# Values estimated by a neural network (not calculations)

ML-r2SCAN+rVV10 run on glassy (ZnO)0.563(In2O3)0.198(SrO)0.24 (remark: a learned potential made the glass) finished: E = 82 GPa
ML-r2SCAN+rVV10 run on Pnma Sb2S3(101) with a P4/nmm BiOBr(001) overlayer, coincidence cell 2 (remark: this method failed a lab check) finished: work of separation = 0.18 J m-2